Surrogate-model predictions

Formula, Space group, System, Theory, Remark, Result
monoclinic gallia, -, fluorine–magnesium defect pair (Fᵢ–Mg_Ga), estimated HSE06 hybrid DFT, -, "pairing energy (neutral pair from neutral constituents, energy released on pairing) 0.95 eV"
α-quartz silicon dioxide, -, nitrogen–iron defect pair (Nᵢ–Fe_Si), ML-estimated HSE06 hybrid DFT, -, "pairing energy (Fe_Si[0] + Nᵢ[+] -> (Fe_Si-Nᵢ)[+], energy released on pairing) 1.84 eV"
tantalum monocarbide (TaC), "Fm-3m, #225", "diffusion of carbon-site germanium via carbon vacancies, rock-salt", estimated r2SCAN meta-GGA, -, migration barrier 4.23 eV
4H-silicon carbide, -, oxygen–gallium defect pair (Oᵢ–Ga_C), ML-HSE06 hybrid DFT, shallow levels aren't counted, charge-state transition level (−/3−) referenced to the VBM 2.95 eV
molybdenum(IV) sulfide (MoS₂), "P6₃/mmc, #194", "interstitial vanadium diffusion, bulk 2H, q=+1", ML-predicted r2SCAN meta-GGA, -, migration barrier 1.16 eV
wurtzite AlN, P63mc, Nb on Al's site next to P on Al's site, ML-HSE06 hybrid DFT, shallow levels aren't counted, charge-state transition level (−/2−) referenced to the VBM 4.88 eV
zinc-blende gallium(III) arsenide, "F-43m, #216", nickel–tungsten defect pair (Niᵢ–W_Ga), estimated HSE06 hybrid DFT, -, "pairing energy (Fermi level in the middle of the gap, energy released on pairing) 0.27 eV"
zirconium oxide (ZrO₂), "P4₂/nmc, #137", "Seᵢ diffusion, tetragonal, q=0", ML-HSE06 hybrid DFT, -, migration barrier 1.03 eV
zincite (zinc(II) oxide), -, sulfur–aluminum defect pair (S_O–Al_Zn), ML-predicted HSE06 hybrid DFT, -, "pairing energy (Al_Zn[+] + S_O[0] -> (Al_Zn-S_O)[+], energy released on pairing) -0.33 eV"
zinc-blende indium(III) phosphide, -, boron–boron defect pair (B_In–B_In), surrogate HSE06 hybrid DFT, -, "pairing energy (Fermi level in the middle of the gap, energy released on pairing) -0.24 eV"
monoclinic hafnium dioxide, -, manganese–potassium defect pair (Mnᵢ–Kᵢ), estimated HSE06 hybrid DFT, shallow levels aren't counted, charge-state transition level (0/−) under the CBM 0.19 eV
cubic boron arsenide, -, nitrogen–chlorine defect pair (Nᵢ–Cl_As), ML-estimated HSE06 hybrid DFT, shallow levels aren't counted, charge-state transition level (0/−) referenced to the VBM 1.76 eV
bixbyite scandium(III) oxide, -, manganese–vacancy defect pair (Mnᵢ–V_O), surrogate HSE06 hybrid DFT, shallow levels aren't counted, charge-state transition level (+/0) referenced to the VBM 4.31 eV
2H-tungsten disulphide, "P6₃/mmc, #194", carbon–molybdenum defect pair (Cᵢ–Mo_W), ML-predicted HSE06 hybrid DFT, -, "pairing energy (Fermi level at the conduction band minimum, energy released on pairing) 0.29 eV"
diamond cubic Si, Fd-3m, C on Si's site next to interstitial Mn, ML-estimated HSE06 hybrid DFT, -, "pairing energy (C_Si[0] + Mnᵢ[2+] -> (C_Si-Mnᵢ)[2+], energy released on pairing) -0.09 eV"
Si3N4, P63/m, "Sr migration by the interstitial mechanism, β-phase, charge +2", ML-estimated r2SCAN meta-GGA, -, migration barrier 0.23 eV
rutile stannic oxide, -, tantalum–phosphorus defect pair (Ta_Sn–P_O), surrogate HSE06 hybrid DFT, -, "pairing energy (P_O[3+] + Ta_Sn[+] -> (P_O-Ta_Sn)[4+], energy released on pairing) -0.76 eV"
wurtzite gallium(III) nitride, -, manganese–lithium defect pair (Mnᵢ–Liᵢ), ML-predicted HSE06 hybrid DFT, -, "pairing energy (Liᵢ[+] + Mnᵢ[+] -> (Liᵢ-Mnᵢ)[2+], energy released on pairing) -0.14 eV"
HZO (HfZrO₄), "Pc, #7", "carbon–germanium defect pair (Cᵢ–Ge_Zr), ordered alloy structure", ML-estimated HSE06 hybrid DFT, -, "pairing energy (Ge_Zr[0] + Cᵢ[4+] -> (Ge_Zr-Cᵢ)[4+], energy released on pairing) 1.16 eV"
anatase titania, -, fluorine–chlorine defect pair (F_O–Cl_O), ML-estimated HSE06 hybrid DFT, -, "pairing energy (Fermi level at the conduction band minimum, energy released on pairing) -0.01 eV"
2H-tungsten diselenide, -, nitrogen–phosphorus defect pair (Nᵢ–P_Se), ML-HSE06 hybrid DFT, -, "pairing energy (neutral pair from neutral constituents, energy released on pairing) 1.74 eV"
CuAu-type InGaAs₂, -, "tungsten–carbon defect pair (W_Ga–C_In), ordered alloy structure", ML-predicted HSE06 hybrid DFT, -, "pairing energy (C_In[+] + W_Ga[+] -> (C_In-W_Ga)[2+], energy released on pairing) -0.04 eV"
zirconium mononitride (ZrN), "Fm-3m, #225", "diffusion of zirconium-site ruthenium via zirconium vacancies, rock-salt", ML-estimated r2SCAN meta-GGA, -, migration barrier 3.78 eV
α-aluminium oxide, "R-3c, #167", chromium–gallium defect pair (Crᵢ–Ga_Al), surrogate HSE06 hybrid DFT, shallow levels aren't counted, charge-state transition level (−/2−) under the CBM 0.66 eV